Estimates for ideal, clean interfaces

Fe<sub>3</sub>C (010) on AuZn (110) by surrogate r²SCAN+rVV10 -> interfacial work of separation 3.03 J m-2
CuS<sub>2</sub> (100) on Ba<sub>2</sub>NF (10-14) by surrogate r²SCAN+rVV10 (remark: this method failed a lab check: work of separation) -> interfacial work of separation 1.38 J m-2
CoGa (110) on KZnF<sub>3</sub> (100) by surrogate r²SCAN+rVV10 (remark: this method failed a lab check: work of separation) -> interfacial work of separation 0.87 J m-2
Pm-3m MgAg(111) on Pm-3m BaSnO3(110) by surrogate r²SCAN+rVV10 (remark: this method failed a lab check: work of separation) -> interfacial work of separation 1.96 J m-2
La (111) on top of sinoite-structured Si<sub>2</sub>N<sub>2</sub>O (110) by surrogate r²SCAN+rVV10 (remark: this method failed its lab check) -> interfacial work of separation 2.6 J m-2
Ti (0001) on top of B-terminated CuAl2-structured Mo<sub>2</sub>B (001) by surrogate r²SCAN+rVV10 (remark: this method has passed no lab check, and failed one on pairs that react) -> interfacial work of separation 5.47 J m-2
ThIr<sub>5</sub> (10-10) on TiC (100) by surrogate r²SCAN+rVV10 -> interfacial work of separation 3.17 J m-2
Pm-3m Cu3Au(110) on Cmc21 SrBi2Ta2O9(100) by surrogate r²SCAN+rVV10 (remark: this method failed a lab check: work of separation) -> interfacial work of separation 1.31 J m-2
ScAl<sub>3</sub> (111) on BaZrO<sub>3</sub> (100) by surrogate r²SCAN+rVV10 (remark: this method failed a lab check: work of separation) -> interfacial work of separation 1.22 J m-2
Mo (110) on Ca<sub>3</sub>SiO (110) by surrogate r²SCAN+rVV10 (remark: this method failed a lab check: work of separation) -> interfacial work of separation 1.97 J m-2
Pb (111) on Cs (110) by surrogate r²SCAN+rVV10 -> interfacial work of separation 0.56 J m-2
K<sub>3</sub>OI (110) on Mg<sub>2</sub>Si (110) by surrogate r²SCAN+rVV10 -> interfacial work of separation 0.24 J m-2
I-42d CuInS2(110) on Fm-3m KCl(110) by surrogate r²SCAN+rVV10 -> interfacial work of separation 0.44 J m-2
Po (100) on Mg<sub>3</sub>Sb<sub>2</sub> (10-11) by surrogate r²SCAN+rVV10 (remark: this method failed a lab check: work of separation) -> interfacial work of separation 0.54 J m-2
Nb<sub>5</sub>Te<sub>4</sub> (110) on Os (0001) by surrogate r²SCAN+rVV10 -> interfacial work of separation 2.34 J m-2
TiSi<sub>2</sub> (001) [Cmcm] on NiGe (001) by surrogate r²SCAN+rVV10 -> interfacial work of separation 2.23 J m-2
Mg<sub>2</sub>Si (110) on KLaO<sub>2</sub> (0001) by surrogate r²SCAN+rVV10 -> interfacial work of separation 0.25 J m-2
PdCoO<sub>2</sub> (01-12) on Ag<sub>2</sub>GeS<sub>3</sub> (100) by surrogate r²SCAN+rVV10 (remark: this method failed a lab check: work of separation) -> interfacial work of separation 0.74 J m-2
Nb (110) on BaHfN<sub>2</sub> (001) by surrogate r²SCAN+rVV10 (remark: this method failed a lab check: work of separation) -> interfacial work of separation 1.26 J m-2
Ti<sub>4</sub>O<sub>5</sub> (101) on CaCd<sub>2</sub>As<sub>2</sub> (0001) by surrogate r²SCAN+rVV10 (remark: this method failed a lab check: work of separation) -> interfacial work of separation 1.94 J m-2
TaN (10-11) [P-62m] on Ca<sub>4</sub>Sb<sub>2</sub>O (001) by surrogate r²SCAN+rVV10 (remark: this method failed a lab check: work of separation) -> interfacial work of separation 1.4 J m-2
CsAuCl<sub>3</sub> (001) on GeAsSe (001) by surrogate r²SCAN+rVV10 -> interfacial work of separation 0.17 J m-2
CuTe (001) on ZnSb (010) by surrogate r²SCAN+rVV10 (remark: this method failed a lab check: work of separation) -> interfacial work of separation 0.25 J m-2
C2221 BaNb2O6(001) on P42/mnm TiO2(100) by surrogate r²SCAN+rVV10 -> interfacial work of separation 0.68 J m-2
Pt<sub>2</sub>B (10-10) on MoN (11-20) by surrogate r²SCAN+rVV10 -> interfacial work of separation 3.82 J m-2
P63/mcm Hf5Si3(10-11) on R-3m NaInSe2(10-14) by surrogate r²SCAN+rVV10 (remark: this method failed a lab check: work of separation) -> interfacial work of separation 1.92 J m-2
Ta<sub>4</sub>N<sub>5</sub> (001) on TaP (001) by surrogate r²SCAN+rVV10 -> interfacial work of separation 3.55 J m-2
MoB<sub>2</sub> (01-12) on LiRhO<sub>2</sub> (0001) by surrogate r²SCAN+rVV10 (remark: this method failed a lab check: work of separation) -> interfacial work of separation 1.74 J m-2
Li<sub>2</sub>CeP<sub>2</sub> (0001) on cubic BN (110) by surrogate r²SCAN+rVV10 -> interfacial work of separation 0.88 J m-2
SiSe<sub>2</sub> (010) on AgAlSe<sub>2</sub> (101) by surrogate r²SCAN+rVV10 -> interfacial work of separation 0.33 J m-2
P63/mcm Ti5Si3(10-11) on Fd-3m NdPt2(110) by surrogate r²SCAN+rVV10 -> interfacial work of separation 3.86 J m-2
V (110) on top of Ta-terminated TaN (0001) (tungsten carbide type) by surrogate r²SCAN+rVV10 (remark: this method has passed no lab check, and failed one on pairs that react) -> interfacial work of separation 5.71 J m-2